We used a machine-learned model to estimate what the named method would give for every value below; these are not calculations or measurements. Some random noise has been added.

The ML-r2SCAN functional places the interface segregation energy (lowest-energy interface site minus semiconductor bulk site) for the N interstitial at the buried interface of TaGe₂-covered Si(001) (remark: an idealized interface) at -1.8 eV.
For the segregation energy per dopant atom for interstitial Ru at the boundary between Si(110) and a film of TiN (remark: an idealized interface), the ML-r2SCAN value is about -3.21 eV.
The short answer is that the ML-r2SCAN interfacial dopant segregation energy for Ti at an interstitial site at the buried interface of Ir₂Si-covered Si(110) (remark: an idealized interface) is about -2.46 eV.
The ML-r2SCAN number for the interface segregation energy (referenced to the dopant inside the semiconductor, negative if the best interface site attracts it) of the Mn interstitial where Gd₅Si₃ meets Si(111) (remark: an idealized interface) is -2.1 eV.
The table lists the ML-r2SCAN bulk-to-interface segregation energy for an extra Mn atom between lattice sites at the Ge(001) face beneath a layer of W (remark: an idealized interface) as -2.6 eV.
System: an extra Al atom between lattice sites at the SiGe(001) face beneath a layer of YAs (remark: an idealized interface); functional: ML-r2SCAN; interfacial segregation energy: -2.07 eV.
With the ML-r2SCAN functional, the minimum segregation energy (interface minus semiconductor interior, at the most favourable site) for the Se-on-Si substitution at the interface of Si(110) with an overlayer of Mg (remark: an idealized interface) works out to -2.2 eV.
Note on the Cl_i defect at the interface that Ge(001) forms with TaPd₃ (remark: an idealized interface): bulk-to-interface segregation energy with ML-r2SCAN is -2.36 eV.
Turning to substitutional Al at the junction of Rh (fcc) and Si(111) (remark: an idealized interface), the ML-r2SCAN segregation energy amounts to about -1.44 eV.
For the best-site segregation energy (interface minus semiconductor interior) for IrSi on SiGe(110) with the Pd_i defect at the interface (remark: an idealized interface), the ML-r2SCAN value is about -1.3 eV.
ML-r2SCAN | C on the Si sublattice at the SiGe(001) face beneath a layer of ErSi (remark: an idealized interface) | segregation energy (minimum dopant energy over interface sites minus its energy within the semiconductor) | -1.2 eV
